A fitted model's guesses for possibly hypothetical materials.

With ML-HSE06, we obtain for ZnCr2VO6 (P1) an electronic permittivity of 5.33.

Calculations on rhombohedral perovskite mercury titanate (R-3c, #167) with ML-r2SCAN yield an electronic permittivity of 7.62.

Calculations on monoclinic PaInBa2S6 (P2_1/c, #14) with ML-r2SCAN yield an electronic permittivity of 6.39.

Calculations on monoclinic ordered Ta0.75Nb0.25SbO5 (C2/c, #15) with ML-r2SCAN yield an electronic permittivity of 4.54.

With ML-r2SCAN, we obtain for trigonal Ca3P6O6N8 (P-3, #147) an electronic permittivity by r2SCAN of 3.54.

With ML-r2SCAN, we obtain for triclinic MgHfCa2P2O10 (P-1, #2) an electronic permittivity by r2SCAN of 3.05.

Calculations on cubic Zn3MgS3O14 (F-43m, #216) with ML-HSE06, on the structure from r2SCAN+U+rVV10 yield an electronic permittivity of 2.55.

With ML-HSE06, we obtain for orthorhombic Co3Tl2S4 (Ibam, #72) an electronic permittivity of 8.6.

With ML-r2SCAN, we obtain for orthorhombic VScMgS4 (Imma, #74) an electronic permittivity by r2SCAN of 6.92.

With ML-HSE06, we obtain for orthorhombic Bi2PdSr3 (Pnma, #62) an electronic permittivity of 12.4.

With ML-r2SCANh, we obtain for triclinic FeInSe3 (P1, #1) an electronic permittivity of 7.55.

Calculations on monoclinic V2MgCuO7 (P2/c, #13) with ML-r2SCAN+U and HSE06 yield an electronic permittivity of 3.94.